ML-r2SCAN on a learned potential's paths gives Sr migration by the vacancy mechanism in SrZrSeS2 [Pnma] (charge: 2, path: the easiest) a diffusion barrier of 1.6 eV. ML-HSE06 with spin–orbit coupling gives Zn₀.₃₇₅Cd₀.₆₂₅Se/InAs, coherently strained to (001)-oriented GaSb (remark: this method failed a lab check) a conduction-band offset (InAs minus Zn₀.₃₇₅Cd₀.₆₂₅Se) of -0.5 eV. ML-r2SCAN with HSE06 band edges predicts that a Ga antisite on the Al site (GaAl) in Ga₂AlN₃ [#44] (at the allowed chemical potentials that minimize its formation energy) (remark: further charges may be stable) has an energy of defect formation with the Fermi level at the gap centre of 0.0 eV. an ML model of a dielectric-dependent hybrid with spin–orbit coupling predicts that Sr₀.₅Pb₀.₅TiO₃/CaZrO₃, coherently strained to (001)-oriented PrScO₃ (remark: this method failed a lab check) has a conduction-band offset (CaZrO₃ minus Sr₀.₅Pb₀.₅TiO₃) of 2.1 eV. ML-r2SCAN gives Nb₂Se on a CdSe(10-10) substrate a specific interfacial energy of 0.2 J/m². ML-r2SCAN+rVV10 with HSE06 band edges predicts that Ag(001) on top of orthorhombic perovskite-structured YAlO₃(001) has a Schottky barrier height for electrons of 3.5 eV. ML-r2SCAN+rVV10 predicts that the graphite–1L-WSSe (S side down) interface has an energy per unit area to separate the interface into unrelaxed slabs of 0.3 J/m². ML-r2SCAN+rVV10 predicts that the (20-21) Mn₂VS₃ surface [#187] has a VBM depth below vacuum of 4.8 eV. ML-r2SCAN predicts that NaHg₁₁Zn₅RuO₁₈ [#1] has an elastic shear modulus of 13 GPa. ML-r2SCAN+rVV10 predicts that a neutral S monovacancy (VS) in BiGa₂AlS₆ [#15] (S-rich regime) has a formation enthalpy of 1.9 eV. ML-r2SCAN predicts that a W₃Cu electrode on a-HfO₂ (remark: a learned potential made the glass) has a work per unit area to separate the interface without relaxation of 2.4 J/m². ML-r2SCAN gives amorphous Ge₂₃S₁₀Se₆₇ (remark: a learned potential made the glass) a static relative permittivity εr of 7.3. ML-r2SCAN gives a dilute solid solution of germanium in Ta [#229] a heat of solution ΔH_sol from the pure element of -0.6 eV. ML-r2SCAN0 predicts that Mg3HgS4 [P-4m2] has a ΔEf of -1.3 eV atom⁻¹. ML-r2SCAN+rVV10 gives amorphous Ge₄₀Mg₃₆Sb₂₄ (remark: a learned potential made the glass) a formation energy of -0.1 eV atom⁻¹. ML-r2SCAN predicts that the (100) BaSrF surface [#129] has a WF of 2.3 eV. ML-r2SCAN+U+rVV10 and HSE06 gives Y₃Fe₂Al₃O₁₂ [#1] a static relative permittivity of 16. ML-r2SCAN gives Ta on a 4H-SiC(0001) substrate a specific interfacial energy of 0.9 J/m². ML-B3LYP predicts that Nb₂Ca₂O₇ [#12] has a ΔEf of -3.1 eV atom⁻¹. ML-r2SCAN with HSE06 band edges predicts that a Se antisite on the Lu site (SeLu) in Lu₂Se₃ [#130] (at the allowed chemical potentials that minimize its formation energy) (remark: further charges may be stable) has an energy of defect formation with the Fermi level at the gap centre of 1.7 eV. ML-r2SCAN gives a dilute solid solution of manganese in Rh [#225] a heat of solution ΔH_sol from the pure element of -0.8 eV. ML-r2SCAN gives ThZrAu6 [P4/mmm] a bulk modulus B0 of 136 GPa. ML-r2SCAN predicts that a neutral Cu vacancy in SmCuO2 [R-3m] (Cu-rich) has a formation enthalpy of 1.8 eV. ML-r2SCAN gives a dilute solid solution of oxygen in Hf [#191] a heat of solution ΔH_sol from the pure element of -3.1 eV. ML-r2SCAN predicts that Mg₂La on a c-BN(001) substrate has a specific interfacial energy of 2.7 J/m². ML-r2SCAN+U gives a neutral O monovacancy (VO) in inverse spinel NiAl₂O₄ [#74] (O-rich regime) a formation enthalpy of 6.4 eV. ML-HSE06 gives Ni2AlO2(BO3) [Pccm] an optical dielectric constant of 3.5. ML-r2SCAN+rVV10 gives MgBaRh₂Bi₂ [#160] an elastic shear modulus of 24 GPa. ML-r2SCAN+rVV10 predicts that bilayer CaHBr (remark: this method failed a lab check) has a work of separation of 0.28 J/m². ML-HSE06 predicts that HgIn₂Te₃Se [#19] has a predicted energy band gap of 1.1 eV. ML-HSE06 predicts that ThRhAsO [#129] has a predicted energy band gap of 0.0 eV. ML-r2SCAN with HSE06's shift gives amorphous B₀.₇₁Al₀.₂₉OxNy (N/(N+O) = 0.8) (remark: a learned potential made the glass; this method failed a lab check) a predicted Tauc gap of 4.5 eV.